Compound	Space group	Case	Functional	Remark	Result
Se13H11ClN2OPt	P4/nmm	-	ML-r2SCAN+rVV10	-	CBM effective mass 0.87 m_e
amorphous aluminum calcium germanium silicon oxynitride (Ca/(Al+Ca+Ge+Si) = 0.17, Ge/(Al+Ca+Ge+Si) = 0.17, Si/(Al+Ca+Ge+Si) = 0.05, N/(N+O) = 0.35)	-	-	ML-r2SCAN with HSE06's shift	a learned potential made the glass; this method failed a lab check	predicted Eg (Tauc) 4.28 eV
Ba2NiH5	I4mm	-	ML-DFT (r2SCAN)	-	predicted energy band gap 0.10 eV
wolframite-type gallium niobate	-	-	ML-DFT (r2SCAN)	-	optical permittivity ε_opt 4.99
Li3Al3Ga4Hg2Se12	P21	Al vacancy, in the growth that favours it most	ML-r2SCAN+rVV10 with HSE06 band edges	further charges may be stable	formation energy with the Fermi level at midgap 1.80 eV
Ba4TaN4	P-1	-	ML-DD-r2SCANH with spin-orbit coupling	-	predicted energy band gap 0.70 eV
MgBa2Cd2Se5	I-4m2	Cl_i	an ML model of the study of a defect (r2SCAN+rVV10, against HSE06's band edges)	further charges may be stable	mid-gap defect formation energy in the most favourable chemical-potential limit 1.50 eV
MgZn3O4	I-42m	-	ML-DFT (r2SCAN)	-	effective mass of holes 1.92 m_e
amorphous Si63Ta34Al3 oxynitride with 32% N	-	-	an ML model of a learned potential	-	density ρ 4.46 g/cm³
crystalline vanadium nitride–a-HfO2 interface	-	-	ML-DFT (r2SCAN)	a learned potential made the glass; this method failed a lab check	effective gate work function φm,eff 4.07 eV
NbRh3SnSb3 (12-32)	R3	-	ML-r2SCAN+rVV10	-	surface energy γ 1.37 J/m²
MgNb3Ir4	P4/mmm	-	ML-DFT (r2SCAN)	-	room-temperature resistivity 19.5 μΩ cm